Estimates, from a fitted model

Columns: ML-estimated energy of formation [eV per atom]; ML-estimated polycrystalline shear modulus [GPa]; ML-estimated melting temperature T_m [K]; ML-estimated volume modulus [GPa]
InNbNi₂ | -0.25 46.3 1625 160
ScGe₃H₃O₆ | -1.65 19.0 753 29
Nb₂Pr | 0.03 21.4 1562 90
Hg₂P₆ | -0.02 25.2 914 48
BiS₀.₀₅Se₀.₉₅I | -0.36 11.3 816 23
Lu2Si | -0.74 49.8 2073 78
tellurium tetrabromide (TeBr₄) | -0.39 5.6 451 10
CrNaSe₄ | -0.62 11.6 833 24